# Surrogate-model predictions for materials that may not exist (not simulated directly)

According to ML-DFT-r2SCAN, Cu<sub>3</sub>Er<sub>2</sub>NaS<sub>5</sub> (space group Cmcm) has an elastic stiffness constant C<sub>13</sub> of 42 GPa.